Machine-learning estimates, not calculations

- fcc Rh (110)/hexagonal NiAs (10-10): estimated r2SCAN+rVV10 work of separation 3.59 J/m²
- R-3c LaAlO3(10-14) on I41/a CaMoO4(001): estimated r2SCAN+rVV10 work of separation 1.02 J/m²
- I-4 Cu2ZnSnS4(001) on P4/nmm CaHBr(001): estimated r2SCAN+rVV10 work of separation 0.38 J/m²
- orthorhombic PtGe<sub>2</sub> (010)/cubic LaNi<sub>2</sub> (100): estimated r2SCAN+rVV10 work of separation 2.7 J/m²
- β-Ta<sub>2</sub>N (10-10)/orthorhombic PdF<sub>4</sub> (100): estimated r2SCAN+rVV10 (remark: this method failed a lab check: work of separation) work of separation 6.33 J/m²
- orthorhombic BaZnOS (010)/monoclinic Ba<sub>2</sub>Bi<sub>2</sub>O<sub>5</sub> (011): estimated r2SCAN+rVV10 work of separation 0.72 J/m²
- CsCl-type YbPd (110)/rhombohedral Ni<sub>3</sub>C (01-12): estimated r2SCAN+rVV10 work of separation 3.11 J/m²
- tetragonal Zr<sub>3</sub>Si (110)/orthorhombic CoGe<sub>2</sub> (201): estimated r2SCAN+rVV10 work of separation 3.99 J/m²